Values estimated by a neural network for materials that may not exist:

ML-r²SCAN gives Er2Sc2Al2Fe4Ni5 (space group I4/mmm, #139) (remark: 4f levels left out) an estimated VBM–CBM gap of 0.00 eV.